About these data: all values are estimated by a machine-learned model of the named method and are neither calculated nor measured. Some random noise has been added.

The relaxed work of separation (cost per unit area of detaching the film, with the impurity on the more favourable face) that estimated r²SCAN+rVV10 assigns to the Cu3Au (111)/TiSi2 (111) (C49 type) boundary decorated with B at 0.75 monolayer coverage (remark: this method has passed no lab check, and failed one on pairs that react) is about 2.08 J/m2.
The entry for Sn (100) bonded to orthorhombic perovskite-type LaGaO3 (120) with 13.5 atoms/nm² of C in between (remark: this method failed a lab check: a work of adhesion's change between two substrates) records the estimated r²SCAN+rVV10 work of separation after relaxation as 0.43 J/m2.
Note that the estimated r²SCAN+rVV10 interfacial work of separation for Pd (001) on C-ended tungsten carbide-type WC (0001) with an amount of Cl equivalent to 0.33 ML between them (remark: this method has passed no lab check, and failed one on pairs that react) is 2.0 J/m2.
System: CuAu (101) on ζ-Fe2N-type V2C (110) with S at a dose of 1.2e15 cm^-2 where the two meet (remark: this method has passed no lab check, and failed one on pairs that react); functional: estimated r²SCAN+rVV10; relaxed work of adhesion: 1.18 J/m2.
In this work, the relaxed work of adhesion for delafossite-type PdCoO2 (01-12) covered first with Al impurities at 5.8e14 cm⁻² and then with Pt (001) (remark: not checked against measurements) at the estimated r2SCAN meta-GGA level is about 2.0 J/m2.
For the work of separation (relaxed separated slabs minus the joined interface, per unit area, with the impurity on its preferred side) of HfO2 (110) (polar orthorhombic hafnia type) coated with Cu (001), with a sheet density of 9.6e14 B atoms per cm² at the boundary (remark: this method failed a lab check: a work of adhesion's change between two substrates), estimated r²SCAN+rVV10 yields 1.55 J/m2.
Going by estimated r2SCAN meta-GGA, the relaxed work of separation for a film of TiN (001) on caesium chloride-type RuSi (110) with N at an areal density of 12.1 nm^-2 at the interface (remark: not checked against measurements) should be 1.0 J/m2.
As for the interface between Ag (111) and molybdenum disilicide-type MoSi2 (001) containing 12.0 O atoms per square nanometre (remark: not checked against measurements), the interfacial work of separation (both surfaces relaxed, impurity retained by the one that binds it more strongly) with estimated r2SCAN meta-GGA comes out at 0.2 J/m2.
Next is an interface holding 3/4 ML of C between Cu (111) and Ta-ended TaN (0001) (tungsten carbide type) (remark: this method has passed no lab check, and failed one on pairs that react), where estimated r²SCAN+rVV10 puts the film-substrate work of separation (including relaxation, with the impurity remaining on the surface where it is more stable) at 3.0 J/m2.
Applied to Pd (001) in contact with bixbyite-type Y2O3 (110) across an interface containing 11.4 atoms/nm² of Mn (remark: this method failed a lab check: a work of adhesion's change between two substrates), estimated r²SCAN+rVV10 gives the work of separation as 2.4 J/m2.
The entry for Ru (0001) on baryte-type BaSO4 (100) with 7.1 atoms of H per square nanometre between them (remark: not checked against measurements) records the estimated r2SCAN meta-GGA interfacial work of separation (both surfaces relaxed, impurity retained by the one that binds it more strongly) as 0.3 J/m2.
With the estimated r2SCAN meta-GGA functional, the work of separation (relaxed separated slabs minus the joined interface, per unit area, with the impurity on its preferred side) for Os (0001)/β-YF3-type YF3 (001) with 12.6 S atoms per square nanometre between film and substrate (remark: not checked against measurements) works out to about 0.1 J/m2.
We consider a film of Ru (0001) on rock salt-type MgO (110) with C at 9.6 atoms per nm² at the interface (remark: this method failed a lab check: a work of adhesion's change between two substrates), for which the estimated r²SCAN+rVV10 work of separation (relaxed separated slabs minus the joined interface, per unit area, with the impurity on its preferred side) is 2.1 J/m2.
The estimated r2SCAN meta-GGA number for the work of adhesion (energy per area to part the interface into relaxed surfaces, leaving the impurity where the energy is lower) of Ti-ended tetragonal perovskite-type PbTiO3 (100) coated with Co (0001), with a sheet density of 1.5e14 O atoms per cm² at the boundary (remark: not checked against measurements) is 1.5 J/m2.
Going by estimated r2SCAN meta-GGA, the relaxed work of separation (impurity left on the energetically preferred surface) for a film of Ba (110) on Y-ended aluminium diboride-type YB2 (11-21) with B at an areal density of 7.1 nm^-2 at the interface (remark: not checked against measurements) should be about 1.3 J/m2.
Estimated r2SCAN meta-GGA puts the film-substrate work of separation (including relaxation, with the impurity remaining on the surface where it is more stable) for CuAu (101) on TaN (110) (rock salt type) with N at 13.5 atoms per nm² between them (remark: not checked against measurements) at about 0.28 J/m2.
